Rough figures, taken from calculations and perturbed at random

approximate HSE06 predicts that the V_O-H_i pair in θ-Al2O3 (remark: the atom fills the vacancy) has a transition level for +3/+1 relative to the VBM of 2.07 eV.
approximate HSE06 gives the S_O substitutional defect paired with Sn substituting for Si at nearest-neighbour distance in α-quartz SiO2 (remark: the host may rearrange around S_O–Sn_Si(-1)) an energy of the 0/-1 transition above the valence band top of 6.06 eV.
approximate HSE06 predicts that Sc on Hf's site next to Sr on Hf's site in monoclinic HfO2 (remark: the host may rearrange around Sc_Hf–Sr_Hf(0); the host may rearrange around Sc_Hf–Sr_Hf(-1)) has a 0/-1 ionization level above the VBM of 1.07 eV.
approximate HSE06 gives the nearest-neighbour pair of a single H interstitial and the In-on-Ga substitution in monoclinic Ga2O3 (remark: at or just beyond a band edge in HSE06) a +1/-1 level, VBM-referenced of 4.25 eV.
approximate HSE06 gives a vacant N site beside P replacing a N atom in wurtzite GaN in P63mc a +3/+1 charge-state transition energy above the VBM of 0.65 eV.
approximate HSE06 gives B on the Si sublattice immediately neighbouring Ti substituting for Hf in hafnon, HfSiO4 a ε(-2/-3) referenced to the valence band edge of 6.82 eV.